Estimated by a model fitted to DFT

crystal & functional & remark & result \\
\hline
KHoS$_2$ (0001) (R$\bar{3}$m)/AgLaOS (001) (P4/nmm) & surrogate r²SCAN+rVV10 & - & work of separation (WoS) 1.1 J m⁻² \\
ScAl$_3$ (100) (Pm$\bar{3}$m)/V$_3$B$_2$ (110) (P4/mbm) & surrogate r²SCAN+rVV10 & - & work of separation (WoS) 4 J m⁻² \\
LaGaO$_3$ (010)/Ba (110) interface & surrogate r²SCAN+rVV10 & this method failed a lab check: a work of adhesion's change between two substrates & interfacial cleavage energy 2.9 J m⁻² \\
CuAl (10$\bar{1}$) (C2/m)/KMgF$_3$ (100) (Pm$\bar{3}$m) & surrogate r²SCAN+rVV10 & this method failed a lab check: work of separation & work of separation (WoS) 0.6 J m⁻² \\
Ag$_3$Sn (001) (Pmmn)/Bi$_3$Se$_4$ (0001) (R$\bar{3}$m) & surrogate r²SCAN+rVV10 & - & work of separation (WoS) 0.5 J m⁻² \\
Pd$_3$Sn (100) (Pm$\bar{3}$m)/Ni$_3$Sn$_4$ (100) (C2/m) & surrogate r²SCAN+rVV10 & - & work of separation (WoS) 3.3 J m⁻² \\
YCuS$_2$ (100) (Pnma)/YCuO$_2$ (11$\bar{2}$0) (P6$_3$/mmc) & surrogate r²SCAN+rVV10 & - & work of separation (WoS) 1.3 J m⁻² \\
Ca$_3$Ti$_2$O$_7$ (110) (Cmc2$_1$)/GdNbO$_4$ (010) (C2/c) & surrogate r²SCAN+rVV10 & - & work of separation (WoS) 1.2 J m⁻² \\
Tl(0001) on ZrO2(111) (baddeleyite structure) & surrogate r²SCAN+rVV10 & this method failed a lab check: a work of adhesion's change between two substrates & interfacial cleavage energy 0.5 J m⁻² \\
TbHg (100) (Pm$\bar{3}$m)/CaF$_2$ (110) (Fm$\bar{3}$m) & surrogate r²SCAN+rVV10 & this method failed a lab check: work of separation & work of separation (WoS) 1 J m⁻² \\
Fm-3m Pt(110) on P-6m2 WC(11-20) & surrogate r²SCAN+rVV10 & - & work of separation (WoS) 5.2 J m⁻² \\
Ni$_2$B (110) (I4/mcm)/NiAl (110) (Pm$\bar{3}$m) & surrogate r²SCAN+rVV10 & - & work of separation (WoS) 4 J m⁻² \\
Na$_2$HgO$_2$ (001) (I4/mmm)/Sr$_3$GeO (010) (Pnma) & surrogate r²SCAN+rVV10 & - & work of separation (WoS) 0.7 J m⁻² \\
P42/mnm MoO2(001) on P63/mmc Ti3Al(0001) & surrogate r²SCAN+rVV10 & - & work of separation (WoS) 3.9 J m⁻² \\
B (01$\bar{1}$2) (R$\bar{3}$m)/ZrO$_2$ (001) (P4$_2$/nmc) & surrogate r²SCAN+rVV10 & - & work of separation (WoS) 3 J m⁻² \\
TaN (10$\bar{1}$0) (P$\bar{6}$m2)/BaAg$_2$ (011) (Imma) & surrogate r²SCAN+rVV10 & - & work of separation (WoS) 1.3 J m⁻² \\
SrF$_2$ (110) (Fm$\bar{3}$m)/HfGeTe$_4$ (010) (Cmc2$_1$) & surrogate r²SCAN+rVV10 & - & work of separation (WoS) 0.2 J m⁻² \\
P63/mmc RhTe(10-10) on I4/mmm Cs2HgO2(110) & surrogate r²SCAN+rVV10 & this method failed a lab check: work of separation & work of separation (WoS) 0.3 J m⁻² \\
ThN (111) (Fm$\bar{3}$m)/Cd (0001) (P6$_3$/mmc) & surrogate r²SCAN+rVV10 & - & work of separation (WoS) 1.9 J m⁻² \\
P63mc PbI2(0001) on I41/a SrZnF4(001) & surrogate r²SCAN+rVV10 & - & work of separation (WoS) 0.2 J m⁻² \\
Fm-3m K2Te(110) on Fddd Ag2SO4(011) & surrogate r²SCAN+rVV10 & - & work of separation (WoS) 1.1 J m⁻² \\
Fm-3m Pb(110) on Pm-3m Sr3BiN(100) & surrogate r²SCAN+rVV10 & this method failed a lab check: work of separation & work of separation (WoS) 1 J m⁻² \\
KDyS$_2$ (0001) (R$\bar{3}$m)/InVO$_4$ (010) (Cmcm) & surrogate r²SCAN+rVV10 & - & work of separation (WoS) 0.7 J m⁻² \\
BaSiO$_3$ (001) (P2$_1$2$_1$2$_1$)/ZnIn$_2$Te$_4$ (001) (I$\bar{4}$) & surrogate r²SCAN+rVV10 & - & work of separation (WoS) 0.6 J m⁻² \\
Ti$_2$O$_3$ (0001) (R$\bar{3}$c)/LaH$_2$ (111) (Fm$\bar{3}$m) & surrogate r²SCAN+rVV10 & - & work of separation (WoS) 1.6 J m⁻² \\
BaAg$_5$ (0001) (P6/mmm)/Li (100) (Im$\bar{3}$m) & surrogate r²SCAN+rVV10 & - & work of separation (WoS) 1.6 J m⁻² \\
WSi$_2$ (101) (I4/mmm)/MoP$_2$ (010) (Cmc2$_1$) & surrogate r²SCAN+rVV10 & - & work of separation (WoS) 2 J m⁻² \\
Zr$_2$Se (100) (Pnnm)/ZrN (100) (Fm$\bar{3}$m) & surrogate r²SCAN+rVV10 & - & work of separation (WoS) 1.5 J m⁻² \\
Y$_3$Ge$_5$ (001) (Fdd2)/In (001) (I4/mmm) & surrogate r²SCAN+rVV10 & - & work of separation (WoS) 1.2 J m⁻² \\
Fm-3m LaMg3(110) on Im-3m W(110) & surrogate r²SCAN+rVV10 & - & work of separation (WoS) 3 J m⁻² \\
P63/mmc Co(0001) on I-42d AgAlTe2(110) & surrogate r²SCAN+rVV10 & this method failed a lab check: work of separation & work of separation (WoS) 1.5 J m⁻² \\
PbTiO$_3$ (110) (Pm$\bar{3}$m)/ScF$_3$ (100) (Pm$\bar{3}$m) & surrogate r²SCAN+rVV10 & - & work of separation (WoS) 1.4 J m⁻² \\